ML estimates (not first-principles results).

[ML-r2SCAN] CeNiIn (Pnma): absolute value of the spin polarization at EF = 4.2 %
[ML-r2SCAN+rVV10 and r2SCAN] triclinic AgC4NH3I (No. 2): highest polar longitudinal optical phonon frequency = 3167 cm-1
[ML-r2SCAN+rVV10] monoclinic SnCa2BaTe4 (No. 10): estimated smallest direct gap including spin–orbit coupling (SOC) = 1.82 eV
[ML-r2SCAN] Sc4CBi2Rh (P-3m1): interband imaginary permittivity ε″ at 5 eV = 9.2